# ML estimates for known or invented materials

When Sr23CdSi8O40 in Fdd2 is calculated with ML-HSE06, the estimated energy gap is 5.11 eV.
We ran ML-HSE06 on KTlMgSnO4 in R3c, rhombohedral and found that its estimated energy gap is 3.83 eV.
When SrPuO3 in Pm-3m is calculated with ML-HSE06, the estimated energy gap is 2.86 eV.
When NaInF5 in Amm2 is calculated with ML-HSE06, the estimated energy gap is 3.77 eV.
We ran ML-HSE06 on NaBaSr4GeSe5 in C2, monoclinic and found that its estimated energy gap is 2.11 eV.
We ran ML-HSE06 on CdLaTa2O3N3 in Pmc2_1, orthorhombic and found that its estimated energy gap is 2.76 eV.
When NbSiTe in P4/nmm, tetragonal is calculated with ML-HSE06, the estimated energy gap is 0.00 eV.
We ran ML-HSE06 on Cs2OsO3 in P6_3/m, hexagonal and found that its estimated energy gap is 3.27 eV.
We ran ML-HSE06 on Ga2CuP4PdCl8 in Ccce, orthorhombic and found that its estimated energy gap is 2.15 eV.
When La6In2O in Fm-3m, cubic is calculated with ML-HSE06, the estimated energy gap is 0.00 eV.
We ran ML-HSE06 on CaLu2O4 in Pnma and found that its estimated energy gap is 5.24 eV.
We ran ML-G0W0 with spin-orbit coupling on AgPt2SeTe2 in C2/m, monoclinic and found that its estimated energy gap is 0.24 eV.
When AcCl3 in P-3c1, trigonal is calculated with ML-HSE06, the estimated energy gap is 6.44 eV.
When Ti3ZnCN in P-3m1, trigonal is calculated with ML-HSE06, the estimated energy gap is 0.00 eV.
We ran ML-HSE06 on Cs3U2FeSn2MoO14 in P1 and found that its estimated energy gap is 2.01 eV.
When RbScTe4RhPb4 in Cmc2_1, orthorhombic is calculated with ML-GW (G0W0 from r²SCAN), the estimated energy gap is 0.65 eV.